Q: What does ML-r2SCAN+rVV10 give for BaSnTe2 (Cm)?
A: The bandgap pressure coefficient αP is -59 meV/GPa.

Q: What does ML-DFT-r2SCAN give for Ba₁₂Si₂Pt₇S₁₃ (P2₁, no. 4)?
A: The bandgap pressure coefficient αP is -1 meV/GPa.

Q: What does ML-r2SCAN+rVV10 give for PdBr2 (Pnma)?
A: The bandgap pressure coefficient αP is -89 meV/GPa.

Q: What does ML-DFT-r2SCAN give for KHCN₂ (Cmcm, no. 63)?
A: The bandgap pressure coefficient αP is 113 meV/GPa.

Task: estimate the ML-DFT-r2SCAN result for Na4Sn4(C2O4)3F6 (P-1).
Answer: bandgap pressure coefficient αP -180 meV/GPa

Task: estimate the ML-r2SCAN+rVV10 result for BaLaAuSe₂Te (Cmcm, no. 63).
Answer: bandgap pressure coefficient αP 8 meV/GPa

Task: estimate the ML-r2SCAN+rVV10 result for LaCeIn₆S₁₂ (P2₁/m, no. 11).
Answer: bandgap pressure coefficient αP 13 meV/GPa

Task: estimate the ML-r2SCAN+U result for KNbV₃SbO₁₂ (P4₂nm, no. 102).
Answer: bandgap pressure coefficient αP -12 meV/GPa

Q: What does ML-DFT-r2SCAN give for YHS (C222, no. 21)?
A: The bandgap pressure coefficient αP is -19 meV/GPa.

Q: What does ML-DFT-r2SCAN give for RaPtO₃ (P6₃cm, no. 185)?
A: The bandgap pressure coefficient αP is 2 meV/GPa.

Task: estimate the ML-r2SCAN+rVV10 result for Na3SiSe3 (C2/m).
Answer: bandgap pressure coefficient αP 71 meV/GPa

Task: estimate the ML-r2SCAN+U result for KMnF3 (Pnma).
Answer: bandgap pressure coefficient αP 8 meV/GPa

Task: estimate the ML-r2SCAN+rVV10 result for C₂₃H₂₈BrO₃P (P1, no. 1).
Answer: bandgap pressure coefficient αP -75 meV/GPa

Q: What does ML-r2SCAN+U give for Gd₂Cu₂O₅ (P4/mmm, no. 123)?
A: The bandgap pressure coefficient αP is 6 meV/GPa.

Task: estimate the ML-r2SCAN+rVV10 result for Mo₄H₂₀MnN₄Te₂ (Fdd2, no. 43).
Answer: bandgap pressure coefficient αP -43 meV/GPa

Task: estimate the ML-r2SCAN+rVV10 result for RbPbIBr₂ (P4/mbm, no. 127).
Answer: bandgap pressure coefficient αP -121 meV/GPa

Task: estimate the ML-DFT-r2SCAN result for Ca₂YAgF₈ (P2₁, no. 4).
Answer: bandgap pressure coefficient αP 4 meV/GPa

Task: estimate the ML-r2SCAN+rVV10 result for Ba₃Te₂Se (Immm, no. 71).
Answer: bandgap pressure coefficient αP -58 meV/GPa

Q: What does ML-r2SCAN+rVV10 give for ordered SrSe₀.₇₅S₀.₂₅ (R3̄m, no. 166)?
A: The bandgap pressure coefficient αP is -47 meV/GPa.

Task: estimate the ML-r2SCAN+rVV10 result for Mg2CdZnS4 (I-42m).
Answer: bandgap pressure coefficient αP 63 meV/GPa

Q: What does ML-r2SCAN+rVV10 give for SrMgY₄S₈ (R3m, no. 160)?
A: The bandgap pressure coefficient αP is -21 meV/GPa.

Q: What does ML-r2SCAN+U give for Ba₂Y₃Cr₃Ti₂O₁₅ (Cmmm, no. 65)?
A: The bandgap pressure coefficient αP is -9 meV/GPa.

Q: What does ML-r2SCAN+rVV10 give for Y2Te2S (Ibam)?
A: The bandgap pressure coefficient αP is -80 meV/GPa.

Task: estimate the ML-DFT-r2SCAN result for ZrCdPTe4 (Pna21).
Answer: bandgap pressure coefficient αP -37 meV/GPa

Task: estimate the ML-DFT-r2SCAN result for Gd₃AuO₆ (P1̄, no. 2).
Answer: bandgap pressure coefficient αP 16 meV/GPa

Q: What does ML-DFT-r2SCAN give for CaMgTaN₃ (P2/c, no. 13)?
A: The bandgap pressure coefficient αP is -11 meV/GPa.

Task: estimate the ML-r2SCAN+U result for MgW₂O₂(PO₄)₂ (Pm, no. 6).
Answer: bandgap pressure coefficient αP -4 meV/GPa

Task: estimate the ML-DFT-r2SCAN result for K₆Na₃Sn₂SbO₃ (P1, no. 1).
Answer: bandgap pressure coefficient αP 87 meV/GPa

Task: estimate the ML-DFT-r2SCAN result for Ca₆AsP₂N (P2₁/c, no. 14).
Answer: bandgap pressure coefficient αP 23 meV/GPa

Q: What does ML-DFT-r2SCAN give for Ba₂Hf₄Sc₂MnPb₄S₁₈ (Cc, no. 9)?
A: The bandgap pressure coefficient αP is -59 meV/GPa.